Estimates for ideal, clean interfaces

surrogate r²SCAN+rVV10 run on CaCu5-type ThIr5(11-21)/trigonal Ti3O(0001) junction finished: interfacial work of separation = 5.7 J m-2
surrogate r²SCAN+rVV10 run on orthorhombic LaYO3(001)/monoclinic TiS3(10-1) junction finished: interfacial work of separation = 0.68 J m-2
surrogate r²SCAN+rVV10 run on P63/mmc NiSb(10-10) on P-6m2 TaN(10-10) finished: interfacial work of separation = 0.72 J m-2
surrogate r²SCAN+rVV10 run on Fd-3m LaRu2(100) on P-43m Cu3NbS4(100) (remark: this method failed a lab check: work of separation) finished: interfacial work of separation = 2.34 J m-2
surrogate r²SCAN+rVV10 run on D03 Fe3Si(100)/cubic NaCl(100) junction (remark: this method failed a lab check: work of separation) finished: interfacial work of separation = 0.45 J m-2
surrogate r²SCAN+rVV10 run on orthorhombic Pd3Te2(010)/cubic MnS(100) junction (remark: this method failed a lab check: work of separation) finished: interfacial work of separation = 0.95 J m-2
surrogate r²SCAN+rVV10 run on tetragonal PdHg(101)/orthorhombic Ta3N5(001) junction (remark: this method failed a lab check: work of separation) finished: interfacial work of separation = 1.26 J m-2
surrogate r²SCAN+rVV10 run on Fm-3m La(100) on Fm-3m Al(111) finished: interfacial work of separation = 2.12 J m-2
surrogate r²SCAN+rVV10 run on fcc Al(111)/perovskite LaRhO3(110) junction (remark: this method failed a lab check: work of separation) finished: interfacial work of separation = 3.28 J m-2
surrogate r²SCAN+rVV10 run on hexagonal Co(0001)/cubic GaN(111)A junction (remark: this method failed a lab check: work of separation) finished: interfacial work of separation = 3.83 J m-2
surrogate r²SCAN+rVV10 run on Ru(0001) on WO2(111) (tugarinovite structure) (remark: this method has passed no lab check, and failed one on pairs that react) finished: interfacial work of separation = 2.82 J m-2
surrogate r²SCAN+rVV10 run on hexagonal TaB2(10-11)/orthorhombic TlI(010) junction (remark: this method failed a lab check: work of separation) finished: interfacial work of separation = 0.53 J m-2
surrogate r²SCAN+rVV10 run on cubic PrB6(111)/rhombohedral Ni3C(01-12) junction finished: interfacial work of separation = 3.16 J m-2
surrogate r²SCAN+rVV10 run on monoclinic NbSb2(20-1)/cubic Cs2SnCl6(100) junction (remark: this method failed a lab check: work of separation) finished: interfacial work of separation = 0.21 J m-2
surrogate r²SCAN+rVV10 run on bcc Li(110)/zircon-type ZrSiO4(110) junction (remark: this method failed a lab check: work of separation) finished: interfacial work of separation = 1.45 J m-2
surrogate r²SCAN+rVV10 run on hexagonal Ti(0001)/tetragonal Ba2Nb5O9(001) junction finished: interfacial work of separation = 2.82 J m-2
surrogate r²SCAN+rVV10 run on tetragonal CuAu(101)/rock-salt NiO(100) junction (remark: this method failed a lab check: work of separation) finished: interfacial work of separation = 1.28 J m-2
surrogate r²SCAN+rVV10 run on cubic YZn(100)/tetragonal Hf3Ge2(100) junction finished: interfacial work of separation = 3.28 J m-2
surrogate r²SCAN+rVV10 run on cubic TaC(100)/tetragonal CrO2(100) junction finished: interfacial work of separation = 2.35 J m-2
surrogate r²SCAN+rVV10 run on Pnma SnSe(100) on I-42d CuAlS2(101) finished: interfacial work of separation = 0.4 J m-2
surrogate r²SCAN+rVV10 run on CsCl-type NdCd(110)/β-Ta2N(10-10) junction finished: interfacial work of separation = 2.99 J m-2
surrogate r²SCAN+rVV10 run on hexagonal Ti(10-10)/anti-ThCr2Si2-type La2BiO2(103) junction finished: interfacial work of separation = 2.31 J m-2
surrogate r²SCAN+rVV10 run on Pb(001) on NaTaO3(120) (orthorhombic perovskite structure) (remark: this method failed a lab check: a work of adhesion's change between two substrates) finished: interfacial work of separation = 0.36 J m-2
surrogate r²SCAN+rVV10 run on hexagonal CuS(0001)/orthorhombic SrRuO3(100) junction finished: interfacial work of separation = 1.54 J m-2